Estimates, from a fitted model

Columns: ML-estimated melting temperature T_m [kelvins]; ML-estimated highest zone-centre phonon frequency [cm⁻¹]; ML-estimated hardness [gigapascals]
Zn3Au2 is 899 188 3.27
Rh2NdAs is 1740 236 4.96
BrLuSe is 1574 210 1.70
Dy2Hg3I12 is 700 188 0.64
NaN is 727 1283 1.48
RbCd is 518 109 0.51
Cs3CeI6 is 915 136 0.56
Hg3PH3 is 401 1510 1.04